Machine-learning estimates, not calculations

At the ML-predicted r2SCAN+rVV10 level, the interface between Sb(0001) and CaF2(110) (remark: this method failed a lab check: a work of adhesion's change between two substrates) shows an ideal work of separation of 0.26 J/m2.

According to ML-predicted r2SCAN+rVV10, R-3m B13C2(0001) on R-3 MgPSe3(0001) (remark: this method failed a lab check: work of separation) has an ideal work of separation of 1.69 J/m2.

At the ML-predicted r2SCAN+rVV10 level, the Pm-3m NdZn(100)/P6/mmm YCu5(0001) interface shows an ideal work of separation of 2.69 J/m2.

According to ML-predicted r2SCAN+rVV10, the P6_3/mcm Zr5Ge3(10-10)/Cmcm YGe(010) interface has an ideal work of separation of 2.89 J/m2.

At the ML-predicted r2SCAN+rVV10 level, P63/mmc Zn(0001) on P63/mmc Ti3Al(0001) shows an ideal work of separation of 2.72 J/m2.

At the ML-predicted r2SCAN+rVV10 level, the interface between Ti(0001) and BeAl2O4(100) (remark: this method failed a lab check: a work of adhesion's change between two substrates) shows an ideal work of separation of 2.39 J/m2.

At the ML-predicted r2SCAN+rVV10 level, the Pm-3n Mo3Ga(110)/Cmcm NiB(110) interface shows an ideal work of separation of 5.77 J/m2.

At the ML-predicted r2SCAN+rVV10 level, the C2/m NbTe2(20-1)/P-3m1 SiTe2(0001) interface shows an ideal work of separation of 0.38 J/m2.